Surrogate-model predictions

| crystal | symmetry | case | theory | result |
|---|---|---|---|---|
| wurtzite GaN | P63mc | B_Ga-Cr_i complex | ML-predicted HSE06 | charge-conserving binding energy for B_Ga(0) + Cr_i(+1) → B_Ga–Cr_i(+1) 1.08 eV |
| zinc-blende InP | F-43m | C at a site normally held by P immediately neighbouring the Al-on-In substitution | surrogate HSE06 | binding energy when E_F lies at mid-gap -0.08 eV |
| sapphire (Al2O3) | - | complex of an interstitial C atom and one N atom in place of a host O atom at nearest-neighbour separation | estimated HSE06 | complex binding energy with E_F at mid-gap 1.97 eV |
| 4H-SiC | - | complex of substitutional Al on the Si sublattice and Se substituting for Si | surrogate HSE06 | stabilization energy of the pair in Al_Si(-1) + Se_Si(+1) → Al_Si–Se_Si(0) 0.56 eV |
| rutile TiO2 | - | Ag_Ti-Be_Ti complex | estimated HSE06 | binding energy with pair and constituents neutral 0.91 eV |
| In0.5Ga0.5As, with In and Ga in alternate (001) planes (the real alloy is mostly random) | - | Ge on Ga's site next to a vacancy of In | surrogate HSE06 | charge-conserving binding energy for Ge_Ga(+1) + v_In(-1) → Ge_Ga–v_In(0) 0.38 eV |
| ferroelectric orthorhombic HfO2 | - | O vacancy directly beside an interstitial N atom | ML-HSE06 | stabilization energy of the pair in v_O(-2) + N_i(-1) → v_O–N_i(-3) 0.91 eV |
| β-Ga2O3 | - | Ag_Ga-Cl_i complex | surrogate HSE06 | pair binding energy at total charge -1 1.53 eV |
| litharge-type SnO | - | In in place of one Sn atom paired with Sr replacing a Sn atom | ML-HSE06 | binding energy (positive if they attract) (In_Sn(-1) + Sr_Sn(0) + h⁺ → In_Sn–Sr_Sn(0)) 0.09 eV |
| β-Si3N4 | - | Cd on the Si site paired with Lu in place of one Si atom | ML-predicted HSE06 | fixed-charge binding energy for Cd_Si(-2) + Lu_Si(-1) → Cd_Si–Lu_Si(-3) -1.1 eV |
| hexagonal La2O3 | - | 1NN complex of one Ni atom in place of a host La atom with interstitial H | ML-predicted HSE06 | fixed-charge binding energy (q = -4) 0.16 eV |
| α-quartz GeO2 | P3121 | Si on O's site next to Ta on Ge's site | ML-estimated HSE06 | complex binding energy for total charge 0 1.48 eV |
| MgO | Fm-3m | Be at an interstitial site and the S_O substitutional defect on neighbouring sites | estimated HSE06 | binding energy (Fermi level at mid-gap) 0.27 eV |
| monoclinic ZrO2 | - | complex of Ga replacing a Zr atom and an extra, interstitial Co atom | estimated HSE06 | binding energy (positive if they attract) (Ga_Zr(-1) + Co_i(+1) → Ga_Zr–Co_i(0)) 0.8 eV |
| α-quartz SiO2 | - | complex of interstitial Li and a single Be atom replacing Si at nearest-neighbour separation | ML-estimated HSE06 | neutral complex dissociation energy 7.25 eV |
| 2H-MoS2 | P63/mmc | Re dopant on a Mo site adjacent to interstitial vanadium | ML-HSE06 | binding energy for (Re_Mo-vanadium_i)^{0} from Re_Mo^{0} + vanadium_i^{0} (positive if bound) 0.59 eV |
| diamond | - | nearest-neighbour configuration of the Ni_i defect and one P atom in place of a host C atom | ML-HSE06 | E_B (neutral) 2.02 eV |
| Ge-I | - | one C atom in place of a host Ge atom as a nearest neighbour of a single Sb atom replacing Ge | ML-HSE06 | stabilization energy of the pair in C_Ge(0) + Sb_Ge(+1) + 2 e⁻ → C_Ge–Sb_Ge(-1) 0.13 eV |
| wurtzite AlN | - | first-neighbour pair formed by B occupying one Al site and the Re-on-Al substitution | estimated HSE06 | binding energy (positive if they attract) (B_Al(0) + Re_Al(+2) → B_Al–Re_Al(+2)) 0.37 eV |
| hafnon, HfSiO4 | - | As on O's site next to interstitial Co | ML-HSE06 | binding energy evaluated at the conduction band's bottom 0.42 eV |
| InGaZnO4 | P2/m | complex of La substituting for In and a single Ag atom replacing In at nearest-neighbour separation, an ordered alloy | ML-HSE06 | equilibrium binding energy at the valence band's top 0.04 eV |
| wurtzite BeO | - | Ga substituting for Be and Sc on the Be sublattice on neighbouring sites | ML-predicted HSE06 | neutral complex dissociation energy 2.92 eV |
| zinc-blende GaSb | - | P on Ga's site next to interstitial H | estimated HSE06 | pair binding energy for a Fermi level at mid-gap 1.18 eV |
| zinc-blende GaP | - | Se_P substitution next to Se substituting for P | ML-predicted HSE06 | binding energy (positive if they attract) (between neutral defects) -0.36 eV |
| diamond cubic Si | Fd-3m | nearest-neighbour pair of one Au atom in place of a host Si atom and the N_i defect | surrogate HSE06 | Fermi-level-dependent binding energy at the valence band's top 0.91 eV |
| hexagonal BN | - | W atom occupying a B site paired with interstitial H | estimated HSE06 | binding energy (positive if they attract) (Fermi level at the valence band's top) -1.25 eV |
| Si2N2O | Cmc21 | S on O's site next to interstitial H | ML-estimated HSE06 | neutral complex dissociation energy 0.26 eV |
| Hf0.5Zr0.5O2 in hafnia's polar orthorhombic form, with Hf and Zr in alternate (001) planes | - | Zn occupying one Hf site as a nearest neighbour of Be at a site normally held by Zr | estimated HSE06 | charge-neutral pair binding energy 1.62 eV |
| zinc-blende AlAs | F-43m | interstitial As adjacent to one La atom in place of a host Al atom | surrogate HSE06 | complex binding energy for total charge -1 0.29 eV |
| tetragonal SrTiO3 | - | Ga_O substitutional defect paired with an extra Na atom between lattice sites at nearest-neighbour distance | ML-predicted HSE06 | binding energy (positive if they attract) (Ga_O(0) + Na_i(+1) → Ga_O–Na_i(+1)) 0.08 eV |
| zinc-blende ZnS | - | As on Zn's site next to Sb on Zn's site | surrogate HSE06 | energy released by the reaction As_Zn(-1) + Sb_Zn(-1) → As_Zn–Sb_Zn(-2) 0.01 eV |
| wurtzite ZnO | - | complex of Fe on the Zn site and S on the O site | ML-HSE06 | complex binding energy with E_F at mid-gap 0.14 eV |